Task: estimate the ML-r²SCAN result for the a-ZrO2–crystalline Ni3Al interface (remark: a learned potential made the glass).
Answer: work of separation with slabs frozen at the interface geometry 1.8 J m⁻²

Task: estimate the ML-r2SCAN+rVV10 result for BaF2(111) on top of Ag2GeO3(001) (remark: this method failed a lab check).
Answer: ideal work of separation (W_sep) 0.8 J m⁻²